# Values estimated by a neural network for materials that may not exist

[ML-r²SCAN] amorphous Al0.74Sr0.15Zn0.11O1.37 (remark: a learned potential made the glass): static dielectric constant = 9.4
[ML-r²SCAN] amorphous Sn0.68Si0.32O2 (remark: a learned potential made the glass): static dielectric constant = 10.6
[ML-r²SCAN] amorphous Ge27As10S10Te53 (remark: a learned potential made the glass): static dielectric constant = 21.3
[ML-r²SCAN] amorphous Zn67Mg13As12In8 oxide (remark: a learned potential made the glass): static dielectric constant = 12.1
[ML-r²SCAN] amorphous Zr49Si20La16Al15 oxide (remark: a learned potential made the glass): static dielectric constant = 16.9
[ML-r²SCAN] amorphous Ti0.69Si0.31O2 (remark: a learned potential made the glass): static dielectric constant = 15.2
[ML-r²SCAN] a-ZrO2–Al2O3–In2O3 (78.8 mol% ZrO2, 19.4 mol% Al2O3, 1.8 mol% In2O3) (remark: a learned potential made the glass): static dielectric constant = 18.9
[ML-r²SCAN] amorphous Ta0.69Ti0.27W0.04O2.385 (remark: a learned potential made the glass): static dielectric constant = 21.1